YCr2 (space group Fd-3m) / ML-GGA-PBEsol / predicted Eg: 0.00 eV
S14InGa (space group P-3m1) / ML-r²SCAN / predicted Eg: 1.74 eV
InPt5 (space group P-62m) / ML-r²SCAN / predicted Eg: 0.00 eV
Ru2Ni3Co25C40 (space group F-43m) / ML-r²SCAN / predicted Eg: 0.00 eV